Estimates from a network trained on simulations for real and hypothetical materials

* amorphous Si₀.₇₅Sc₀.₂Al₀.₀₅O₁.₃₈₇N₀.₃₂₅: ML-DFT (r2SCAN) (remark: a learned potential made the glass) energy of formation -2.65 eV atom⁻¹
* amorphous 69.3SiO₂-15.7Al₂O₃-15Li₂O (mol%): ML-r²SCAN+rVV10 (remark: a learned potential made the glass) mass density ρ_m 2.40 g/cm3
* ThCa₁₁C₂₄ [C2/m, No. 12]: ML-hybrid DFT (HSE06) estimated VBM–CBM gap 0.05 eV
* ZnCdBe₂S₄ [I-42m, No. 121], La substitutional on Zn (LaZn), at the defect's most favorable μ limit: ML-r²SCAN with HSE06 band edges (remark: further charges may be stable) defect formation energy at mid-gap 2.31 eV